Estimates for ideal, clean interfaces

| Formula | Method | Remark | Result |
|---|---|---|---|
| film of W (111) [Pm-3n] on Sb2Te3 (0001) [R-3m] | ML-estimated r2SCAN+rVV10 | this method failed a lab check: work of separation | work per unit area to separate the interface into two free surfaces 3.02 J/m2 |
| film of PtGe2 (010) [Pnnm] on Ti3AlC (100) [Pm-3m] | ML-estimated r2SCAN+rVV10 | - | work per unit area to separate the interface into two free surfaces 2.87 J/m2 |
| film of Ta2B (101) [I4/mcm] on SiC (110) [F-43m] | ML-estimated r2SCAN+rVV10 | this method failed a lab check: work of separation | work per unit area to separate the interface into two free surfaces 3.82 J/m2 |
| film of VB (010) [Cmcm] on GaN (110) [F-43m] | ML-estimated r2SCAN+rVV10 | this method failed a lab check: work of separation | work per unit area to separate the interface into two free surfaces 3.66 J/m2 |
| film of CuInS2 (110) [I-42d] on PtO2 (010) [Pnnm] | ML-estimated r2SCAN+rVV10 | - | work per unit area to separate the interface into two free surfaces 1.33 J/m2 |
| Tl(0001) on Mo2C(111) (ζ-Fe2N structure) | ML-estimated r2SCAN+rVV10 | this method has passed no lab check, and failed one on pairs that react | reversible work per unit area to separate the interface into two free surfaces 1.93 J/m2 |
| film of CoGa (110) [Pm-3m] on K2Te (110) [Fm-3m] | ML-estimated r2SCAN+rVV10 | this method failed a lab check: work of separation | work per unit area to separate the interface into two free surfaces 0.7 J/m2 |
| film of Nb (100) [Im-3m] on FeSi (100) [P213] | ML-estimated r2SCAN+rVV10 | this method failed a lab check: work of separation | work per unit area to separate the interface into two free surfaces 4.41 J/m2 |
| film of Au (110) [Fm-3m] on TaSb2 (10-1) [C2/m] | ML-estimated r2SCAN+rVV10 | - | work per unit area to separate the interface into two free surfaces 1.55 J/m2 |
| P4/mmm NbRu(101) on P42/mnm GeO2(101) | ML-estimated r2SCAN+rVV10 | this method failed a lab check: work of separation | work per unit area to separate the interface into two free surfaces 3.65 J/m2 |
| V(110) on CaMoO4(112) (scheelite structure) | ML-estimated r2SCAN+rVV10 | this method failed a lab check: a work of adhesion's change between two substrates | reversible work per unit area to separate the interface into two free surfaces 2.24 J/m2 |
| Ce (111)/baddeleyite-structured HfO2 (111) interface | ML-estimated r2SCAN+rVV10 | this method failed a lab check: a work of adhesion's change between two substrates | reversible work per unit area to separate the interface into two free surfaces 1.85 J/m2 |